According to ML-r2SCAN meta-GGA, Mn8Au3SN4 (R-3) has a bulk modulus K of 125 GPa.

At the ML-r2SCAN meta-GGA level, LaMnOTe$_2$ (#12) shows a bulk modulus K of 61 GPa.

According to ML-r2SCAN+rVV10, In$_5$Te$_3$As$_5$S$_2$ (#161) has a bulk modulus K of 34.3 GPa.

At the ML-r2SCAN+rVV10 level, C$_5$H$_4$N$_2$O$_5$Ba (#14) shows a bulk modulus K of 37.4 GPa.

At the ML-r2SCAN meta-GGA level, Y$_3$GaSi$_3$ (#63) shows a bulk modulus K of 90 GPa.

At the ML-r2SCAN meta-GGA level, K$_2$(CoF$_4$)F (#15) shows a bulk modulus K of 37.7 GPa.

At the ML-r2SCAN meta-GGA level, BaNa$_3$Si$_4$Pt$_6$Rh$_2$ (#160) shows a bulk modulus K of 94 GPa.

At the ML-r2SCAN meta-GGA level, Eu$_3$V$_2$O$_8$ (#5) shows a bulk modulus K of 97 GPa.

According to ML-r2SCAN meta-GGA, Cr$_4$BS$_3$ (#166) has a bulk modulus K of 85 GPa.

At the ML-r2SCAN+U level, Sr$_2$CrGeO$_6$ (#225) shows a bulk modulus K of 195 GPa.

According to ML-r2SCAN meta-GGA, Rb$_2$Li$_2$HgZnS$_4$ (#115) has a bulk modulus K of 35.4 GPa.

According to ML-r2SCAN+rVV10, Ge3TeSe2 (P-3m1) has a bulk modulus K of 45.5 GPa.